Surrogate-model predictions

| formula | space group | case | theory | remark | result |
|---|---|---|---|---|---|
| SiGe, ordered as zinc blende (the real alloy is random) | - | B_Ge-Lu_Si complex | surrogate HSE06 | - | binding energy of the complex formed via B_Ge(-1) + Lu_Si(+1) → B_Ge–Lu_Si(0) 0.82 eV |
| monoclinic HfO2 | - | indium atom occupying a hafnium site paired with substitutional lithium on the hafnium sublattice | ML-predicted HSE06 | shallow levels aren't counted | (-2/-4) level measured from the valence band maximum 2.13 eV |
| 3C-SiC | - | vacancy-mediated vanadium diffusion on the C sublattice, 2- charge state | ML-predicted HSE06 | - | migration barrier 4.26 eV |
| c-Si | - | nearest-neighbor pair of N in place of one Si atom and Ag on the Si site | ML-estimated HSE06 | - | binding energy for Ag_Si(0) + N_Si(0) → Ag_Si–N_Si(0) 1.88 eV |
| wurtzite AlN | - | substitutional carbon on the nitrogen sublattice next to manganese at an aluminum site | estimated HSE06 | - | binding energy of the complex formed via C_N(0) + Mn_Al(0) → C_N–Mn_Al(0) 1.32 eV |
| α-GaN | - | La_Ga-P_Ga complex | ML-estimated HSE06 | - | binding energy (positive if they attract) (La_Ga(0) + P_Ga(0) → La_Ga–P_Ga(0)) 0.67 eV |
| HfZrO4 | Pc | Mn_Zr-Ti_Zr pair, an ordered alloy | ML-predicted HSE06 | shallow levels aren't counted | ε(0/-1) referenced to the valence band edge 1.95 eV |
| bixbyite Sc2O3 | - | Ge interstitial in the -2 charge state | estimated r2SCAN | - | migration barrier 1.45 eV |
| α-Al2O3 | - | Cr interstitial beside a C_Al substitution | ML-estimated HSE06 | - | binding energy associated with C_Al(-3) + Cr_i(0) → C_Al–Cr_i(-3) 3.71 eV |
| α-quartz SiO2 | - | Ca on the Si site next to a Zn atom occupying a Si site | estimated HSE06 | - | complex binding energy with E_F at the conduction band's bottom -2.41 eV |
| bixbyite In2O3 | Ia-3 | Cl on O's site next to a vacancy of O | surrogate HSE06 | - | binding energy (positive if they attract) (between neutral defects) -0.05 eV |
| h-BN | P63/mmc | As replacing a B atom next to F in place of one N atom | estimated HSE06 | shallow levels aren't counted | +2/+1 charge-state transition energy above the VBM 2.02 eV |
| baddeleyite (ZrO2) | - | F in place of one O atom paired with Ni substituting for Zr | surrogate HSE06 | - | complex binding energy, F_O(+1) + Ni_Zr(-2) → F_O–Ni_Zr(-1) 0.86 eV |
| β-Ga2O3 | - | Mo on Ga's site next to interstitial Be | ML-HSE06 | - | binding energy for Mo_Ga(+2) + Be_i(+2) → Mo_Ga–Be_i(+4) -1.31 eV |
| SnO | - | Nb atom at an interstitial site in the +5 charge state, tetragonal | surrogate r2SCAN | - | hopping barrier for long-range diffusion 1.34 eV |
| zinc-blende GaAs | - | As_Ga-Ni_Ga complex | ML-HSE06 | - | binding energy (attraction positive) for As_Ga(+2) + Ni_Ga(-1) → As_Ga–Ni_Ga(+1) 0.5 eV |
| bulk 2H-MoS2 | - | interstitial Mo and interstitial S side by side | ML-HSE06 | - | pair binding energy at total charge 0 1.96 eV |
| rhombohedral LaAlO3 | - | Sn atom at an interstitial site with charge +4 | ML-estimated r2SCAN | - | long-range migration barrier 2.3 eV |
| tetragonal SrTiO3 | - | C_Sr-Fe_Sr pair | estimated HSE06 | shallow levels aren't counted | transition level above valence band (0/-1) 3 eV |
| rutile SnO2 | - | In on the Sn sublattice and Be on the Sn sublattice on neighbouring sites | estimated HSE06 | - | neutral-state association energy 1.07 eV |
| wurtzite ZnO | P63mc | yttrium substituting for zinc beside aluminum substituting for zinc | ML-HSE06 | - | binding energy (positive if they attract) (between neutral defects) -0.42 eV |
| InGaZnO4 | P2/m | first-neighbour pair formed by the Si-on-In substitution and F on the O sublattice, an ordered alloy | ML-predicted HSE06 | - | binding energy for all-neutral constituents 0.01 eV |
| β-Si3N4 | - | nearest-neighbor pair of a Si interstitial and Be on the Si site | ML-HSE06 | shallow levels aren't counted | ε(0/-1) above the valence band maximum 4.62 eV |
| anatase TiO2 | I41/amd | nearest-neighbor pair of a N_i interstitial and a W_Ti substitution | ML-estimated HSE06 | shallow levels aren't counted | ε(+3/+1) above the valence band maximum 2.16 eV |
| zinc-blende GaSb | - | C_i(-2) | ML-estimated HSE06 | - | diffusion barrier 0.87 eV |
| zinc-blende InP | - | Se_P-Cr_i pair | ML-predicted HSE06 | - | binding energy of the pair in charge state +1 0.11 eV |
| diamond (C) | - | vanadium interstitial next to S on a lattice site | ML-HSE | shallow levels aren't counted | transition level above valence band (+4/+3) 0.36 eV |
| zinc-blende ZnTe | - | C_Te–V_Te complex carrying total charge 0 | ML-predicted r2SCAN | - | hopping barrier for long-range diffusion 1.91 eV |
| YOF | R-3m | Sn migration by the interstitial mechanism, rhombohedral, charge +2 | estimated r2SCAN | - | migration barrier 1.91 eV |
| CaF2 | Fm-3m | S_F-H_i pair | ML-predicted HSE06 | - | pair binding energy at total charge 0 2.74 eV |